Estimates, from a fitted model

CaCo0.92Al0.1536In0.0064Si1.92O6 is characterized by a room-temperature ML-estimated relative permittivity of 8.1.

We note that KTa0.7Nb0.3O3 has an ML-estimated linear thermal expansion coefficient of 5.3 ppm/K.

material=La₂S₂O, property=ML-estimated enthalpy of formation ΔH_f, value=-3.01 eV atom⁻¹

TiC₀.₈₁₉N₀.₀₉₁ datasheet
ML-estimated bulk modulus (typ.): 190 GPa

Ba3Ga2Si3O12 is characterized by an ML-estimated modulus of rigidity of 47 gigapascals.

Key facts about C2/c La₂SCl₄
• ML-estimated T_m: 990 kelvin

Ba3InIS4 datasheet
ML-estimated band gap energy (typ.): 2.90 eV

Students should remember that HoB₆ has an ML-estimated bulk modulus K of 177 gigapascals.